Values estimated by a neural network for known or invented materials

Calculations on V2AlC(0001) [P63/mmc] on Ba3In2O6(001) [I4/mmm] with ML-r2SCAN+rVV10 with HSE06 band edges (remark: this method failed a lab check) yield a φ_Bn of -0.35 eV.

Calculations on Au(111) [Fm-3m] on K3P(10-10) [P63/mmc] with ML-r2SCAN+rVV10 with HSE06 band edges (remark: this method failed a lab check) yield a φ_Bn of 0.45 eV.

With ML-r2SCAN+rVV10 with HSE06 band edges, we obtain for TaO2(100) [P42/mnm] on Sr3GaN3(0001) [P63/m] (remark: this method failed a lab check) a φ_Bn of -0.45 eV.

With ML-r2SCAN+rVV10 with HSE06 band edges, we obtain for C2/m TiO(20-1) on I41/amd ScPO4(100) (remark: this method failed a lab check) a φ_Bn of 1.40 eV.